Machine-learning estimates, not calculations

cuprite Cu2O, F occupying one O site paired with Br on the O sublattice at nearest-neighbour distance / ML-predicted HSE06 / E_B (neutral): 0.89 eV
CaF2, +2 state of mobile interstitial Ba, fluorite-type / estimated r2SCAN / migration energy: 2.67 eV
zinc-blende BAs, 1NN complex of the N interstitial with a vacant B site / ML-estimated HSE06 / binding energy of the complex formed via v_B(0) + N_i(-1) → v_B–N_i(-1): 2.23 eV
GeO2 (P3121), +4 state of W in interstitial configuration, α-quartz / estimated r2SCAN / long-range migration barrier: 1.44 eV
alpha-Al2O3 (R-3c), Ta replacing an Al atom next to a Be interstitial / ML-estimated HSE06 / binding energy at E_F = the conduction band's bottom: 1.76 eV
crystalline InGaZnO4, with Ga and Zn ordered in rows, complex of Mg substituting for Ga and an O interstitial / ML-HSE06 (remark: shallow levels aren't counted) / energy of the 0/-1 transition above the valence band top: 1.37 eV
monoclinic HfO2, Ta at a Hf site beside a C atom occupying a Hf site / ML-estimated HSE06 / pair binding energy (C_Hf(+3) + Ta_Hf(+1) → C_Hf–Ta_Hf(+4)): -0.14 eV
rock-salt MgO, fluorine interstitial paired with interstitial lithium / ML-estimated HSE06 / pair binding energy (F_i(0) + Li_i(+1) → F_i–Li_i(+1)): 0.31 eV
wurtzite AlN, K at an interstitial site and a single Al vacancy on neighbouring sites / estimated HSE06 (remark: shallow levels aren't counted) / -1/-2 charge-state transition energy above the VBM: 2.28 eV
diamond cubic Si (Fd-3m), Se on Si's site next to interstitial vanadium (V, which isn't a vacancy) / ML-estimated HSE / complex binding energy (EF = Ev + Eg/2, energy released on pairing): 0.89 eV
BN (P63/mmc), palladium migration by the interstitial mechanism, hexagonal, charge +1 / ML-HSE06 / hopping barrier for long-range diffusion: 0.24 eV
ZrSiO4, S_O bound to a nearest-neighbour O vacancy in charge state 0, zircon-type / surrogate r2SCAN / activation energy for migration: 4.02 eV
GaSb (F-43m), Zr substituting Ga and migrating via a Ga vacancy in the -1 charge state, zinc-blende / ML-HSE06 / migration barrier: 1.9 eV
diamond (C), nearest-neighbor pair of substitutional tungsten on the carbon sublattice and beryllium substituting for carbon / ML-predicted HSE06 (remark: shallow levels aren't counted) / ε(+2/+1) above the valence band maximum: 0.23 eV
hafnon, HfSiO4, magnesium in place of one silicon atom beside substitutional aluminum on the silicon sublattice / ML-predicted HSE06 / binding energy when E_F lies at the conduction band's bottom: -0.75 eV
zinc-blende ZnS (F-43m), one Zr atom in place of a host Zn atom and substitutional Sc on the Zn site side by side / ML-estimated HSE06 / binding energy (attraction positive) for Sc_Zn(0) + Zr_Zn(0) → Sc_Zn–Zr_Zn(0): 0.43 eV
LiTaO3 (R3c), Te in interstitial configuration, q = +2, rhombohedral / ML-predicted r2SCAN / energy barrier for diffusion (excluding formation): 1.72 eV
HfZrO4 (Pc), nearest-neighbor pair of a N_O substitution and beryllium at a zirconium site, an ordered alloy / ML-HSE06 / complex binding energy, Be_Zr(-2) + N_O(+2) → Be_Zr–N_O(0): 2.17 eV
monoclinic ZrO2, Ca on Zr's site next to interstitial Cr / surrogate HSE06 (remark: shallow levels aren't counted) / thermodynamic +3/+1 level above the valence band: 0.58 eV
anatase TiO2, Hf_Ti-Mg_Ti complex / estimated HSE06 (remark: shallow levels aren't counted) / charge transition level (+1/0) below the conduction band minimum: 2.85 eV
GaP, Na interstitial, q = +1, zinc-blende / estimated r2SCAN / migration energy: 1.03 eV
tetragonal SrTiO3 (I4/mcm), Cu occupying one Ti site directly beside Fe occupying one Ti site / ML-HSE06 (remark: shallow levels aren't counted) / location of ε(+1/0) above the valence band edge: 0.58 eV
zinc-blende InP, substitutional P on the In site next to a single Hf atom replacing In / ML-predicted HSE06 / neutral binding energy: 0.27 eV
bulk 2H-WSe2, single Cl atom replacing Se as a nearest neighbour of the K-on-W substitution / estimated HSE06 / binding energy associated with Cl_Se(+1) + K_W(-2) → Cl_Se–K_W(-1): 1.94 eV
bixbyite In2O3, Ti substituting for In as a nearest neighbour of substitutional W on the In site / estimated HSE06 / binding energy of the neutral pair: -0.51 eV
ZB GaAs, Co_i defect immediately neighbouring substitutional Nb on the Ga site / ML-predicted HSE06 / binding energy for all-neutral constituents: 0.3 eV
wurtzite ZnO, Al atom occupying a Zn site next to N at an O site / ML-predicted HSE06 / complex binding energy, Al_Zn(+1) + N_O(-1) → Al_Zn–N_O(0): 0.85 eV
Y2O3 (Ia-3), boron migration by the interstitial mechanism, bixbyite, charge +3 / surrogate r2SCAN / rate-limiting migration barrier: 2.06 eV
α-quartz SiO2, Mg_Si-V_Si pair / ML-estimated HSE06 (remark: shallow levels aren't counted) / position of the -4/-5 level above the VBM: 6.52 eV
alpha-SnO (P4/nmm), substitutional N on the O site with substitutional C on the Sn site as its nearest neighbour / ML-estimated HSE06 / binding energy (positive if they attract) (C_Sn(0) + N_O(-1) → C_Sn–N_O(-1)): 0.47 eV
zinc-blende CdTe, 0 state of the Pt interstitial / estimated HSE06 / hopping barrier for long-range diffusion: 0.69 eV
2H-MoS2, complex of one Zn atom in place of a host Mo atom and the O interstitial at nearest-neighbour separation / ML-estimated HSE06 (remark: shallow levels aren't counted) / transition level above valence band (0/-1): 0.42 eV